Crystal, Space group, Method, Imaginary dielectric function ε2 (interband only) at 2 eV
Sc₂Zn₅Sn, "Cmcm, orthorhombic", ML-r2SCAN meta-GGA, 19.0
Ti2VN2, Immm, ML-r2SCAN meta-GGA, 22.0
Sr8Al16Ga3Ag4B9, Pm, ML-r2SCAN meta-GGA, 20.4
CoZn₂Sb, "P2/m, monoclinic", ML-r2SCAN meta-GGA, 23.4
Mg₃RuRh₂Sn₃, "P6̄2m, hexagonal", ML-r2SCAN meta-GGA, 13.0
Ca₃Mg, "P6₃/mmc, hexagonal", ML-r2SCAN meta-GGA, 4.16
Si₅Rh₆Zn, "Immm, orthorhombic", ML-r2SCAN meta-GGA, 13.9
Co₃Al₂Si₂, "Pn3̄m, cubic", ML-r2SCAN meta-GGA, 13.1
Ca₂Mg₄CuAg, "Amm2, orthorhombic", ML-r2SCAN meta-GGA, 11.8
Cr₂PdLa₃Ga₄, "P4̄m2, tetragonal", ML-r2SCAN meta-GGA, 20.9
Ba2MgRh4Ga3, P-4m2, ML-r2SCAN meta-GGA, 17.8
InPd₃Sn, "C2/c, monoclinic", ML-r2SCAN meta-GGA, 10.8